The room-temperature ML-estimated Poissons ratio of Ca0.49K0.51Fe2As2 comes to 0.25. We note that Cd0.95Sb0.05 has an ML-estimated polycrystalline Poisson's ratio of 0.31. The ML-estimated Poisson ratio of KLa2Nb0.9V0.1O6 lies near 0.30.